These calculated values have been blurred a little, so none is exact.

This section concerns Te incorporated on Ge or Si sites at the boundary between the Si0.5Ge0.5 layer and the underlying Si(001) (1.69×10¹⁴ per cm²) (remark: the alloy is an ordered stand-in), whose impurity energy at the interface relative to the Si interior in approximate r²SCAN is 0.0 eV.
Entry for F_i at the AlAs/GaAs(001) heterointerface (1.56×10¹⁴ per cm²): approximate HSE interfacial segregation energy relative to bulk GaAs = -0.9 eV.
Within the approximate r²SCAN approximation, the interfacial segregation energy relative to bulk GaAs for the In0.25Ga0.75As/GaAs(001) heterojunction with an interfacial C_As defect (1.56×10¹⁴ per cm²) takes the value -0.09 eV.
Here the interfacial segregation energy relative to bulk GaN for Cl_i at the AlN/GaN(0001) heterointerface (2.85×10¹⁴ per cm²) is given by approximate r²SCAN as -0.2 eV.
We report the approximate r²SCAN impurity energy at the interface relative to the Ge interior for Te_Ge at the GaAs/Ge(001) heterointerface (1.55×10¹⁴ per cm²) as -0.10 eV.
Applied to Sn incorporated on Ge or Si sites at the boundary between the Si0.5Ge0.5 layer and the underlying Si(110) (0.6×10¹⁴ per cm²) (remark: the alloy is an ordered stand-in), approximate r²SCAN gives the interfacial segregation energy relative to bulk Si0.5Ge0.5 as about -0.07 eV.
Note that the approximate r²SCAN interfacial segregation energy relative to bulk Si0.5Ge0.5 for Mg in place of Ge or Si at the interface of Si0.5Ge0.5 on Si(111) (1.95×10¹⁴ per cm²) (remark: the alloy is an ordered stand-in) is 0.09 eV.
The approximate HSE prediction for the impurity energy at the interface relative to the Si interior of interstitial Cu at the Ge/Si(110) interface (1.59×10¹⁴ per cm²) (remark: another sort of site lies lower) is 0.06 eV.
Within approximate r²SCAN, the interfacial segregation energy relative to bulk Si0.5Ge0.5 for the Si0.5Ge0.5/Ge(001) heterojunction with an interfacial Ge or Si atom replaced by Sn (1.55×10¹⁴ per cm²) (remark: the alloy is an ordered stand-in) comes to about 0.0 eV.
For Sb substituting for Ge or Si at the interface of Ge grown on Si0.25Ge0.75(001) (1.59×10¹⁴ per cm²) (remark: the alloy is an ordered stand-in), approximate HSE gives the interfacial segregation energy relative to bulk Si0.25Ge0.75 as -0.02 eV.
Approximate r²SCAN interfacial segregation energy relative to bulk Al0.25Ga0.75N for the Al0.25Ga0.75N/GaN(0001) heterojunction with an interfacial Te_N defect (2.85×10¹⁴ per cm²): about -0.31 eV.
The short answer is that the approximate r²SCAN interfacial segregation energy relative to bulk Al0.5Ga0.5As for the Sn-for-Al or Sn-for-Ga substitution at the heterointerface of Al0.5Ga0.5As on (001)-oriented GaAs (1.56×10¹⁴ per cm²) is about 0.0 eV.
Note on nitrogen occupying germanium or silicon sites at the interface of silicon grown on (001)-oriented Si0.75Ge0.25 (0.83×10¹⁴ per cm²) (remark: another sort of site lies lower; the alloy is an ordered stand-in; a nearly equal site gives another shift): interfacial segregation energy relative to bulk Si0.75Ge0.25 with approximate r²SCAN is about -0.1 eV.
Estimated impurity energy at the interface relative to the Si interior for O in an interfacial interstitial site of the Si0.5Ge0.5/Si(110) heterostructure (1.19×10¹⁴ per cm²) (remark: the alloy is an ordered stand-in) (approximate r²SCAN): about -0.19 eV.
Q: What is the approximate r²SCAN interfacial segregation energy relative to bulk GaAs for Se in place of As at the interface of Al0.5Ga0.5As on GaAs(001) (0.78×10¹⁴ per cm²)? A: about -0.03 eV.
The table lists the approximate r²SCAN interfacial segregation energy relative to bulk Si0.5Ge0.5 for the Si0.5Ge0.5/Ge(001) heterojunction with an interfacial Ge or Si atom replaced by P (0.78×10¹⁴ per cm²) (remark: the alloy is an ordered stand-in) as 0.12 eV.
The approximate HSE prediction for the interfacial segregation energy relative to bulk In0.25Ga0.75N of the Mn-for-Ga or Mn-for-In substitution at the heterointerface of In0.25Ga0.75N on (0001)-oriented GaN (2.85×10¹⁴ per cm²) (remark: a nearly equal site gives another shift) is 0.0 eV.
With approximate r²SCAN, the interfacial segregation energy relative to bulk Si0.5Ge0.5 for S incorporated on Ge or Si sites at the boundary between the Si0.5Ge0.5 layer and the underlying Si(111) (0.65×10¹⁴ per cm²) (remark: the alloy is an ordered stand-in) is about -0.11 eV.
